Note: every value here is a machine-learned estimate of the named method's result; none was calculated or measured. Some random noise has been added.

Entry for the Nb(110)/LiYF4(101) (scheelite structure) boundary decorated with a sheet density of 9.9e14 Mg atoms per cm² (remark: not checked against measurements): ML-r2SCAN relaxed film-substrate work of separation = 0.6 J/m2.
For Ta(110) on rock salt-type HfC(001) with N at 0.57 monolayer coverage where the two meet (remark: not checked against measurements), the impurity-modified work of separation expected from ML-r2SCAN is 2.10 J/m2.
The ML-r2SCAN+rVV10 work of separation for a layer of Mo(110) on a substrate of W2C(111) (ζ-Fe2N structure) with 6.1e14 atoms/cm² of O sandwiched between them (remark: this method has passed no lab check, and failed one on pairs that react) is 2.8 J/m2.
Modelling corundum-type Al2O3(11-20) covered first with C at 0.57 monolayer coverage and then with Ni(111) (remark: this method failed a lab check: a work of adhesion's change between two substrates) with ML-r2SCAN+rVV10, one finds that the relaxed work of separation is 0.4 J/m2.
For the work of adhesion (energy per area to part the interface into relaxed surfaces, leaving the impurity where the energy is lower) for an overlayer of Na(110) on LaAlO3(10-10) (rhombohedral perovskite structure) with 10.7 B atoms per square nanometre at the buried interface (remark: not checked against measurements), the ML-r2SCAN value is about 1.08 J/m2.
In this work, the relaxed work of separation for the Mo(110)/ZrC(110) (rock salt structure) stack with 2/3 ML of O between the layers (remark: not checked against measurements) at the ML-r2SCAN level is 2.65 J/m2.
For the relaxed separation work for FeB-type TiB(210) coated with Cr(110), with Cl at 5.1 atoms per nm² at the boundary (remark: not checked against measurements), the ML-r2SCAN value is about 1.00 J/m2.
At the ML-r2SCAN+rVV10 level, the relaxed separation energy per unit area for the Pb(001)/NiSi(011) (MnP structure) boundary decorated with an amount of F equivalent to 1.56 ML (remark: this method has passed no lab check, and failed one on pairs that react) is 0.6 J/m².
Here the relaxed interfacial work of separation for Sb(0001) in contact with TaN-ended TaN(11-21) (ε-TaN structure) across an interface containing an amount of C equivalent to 2.00 ML (remark: this method has passed no lab check, and failed one on pairs that react) is given by ML-r2SCAN+rVV10 as about 0.5 J/m².
